ordered TiSiSe0.75S0.25 [P4mm]
functional: ML-r²SCAN
formation enthalpy: -1.0 eV/atom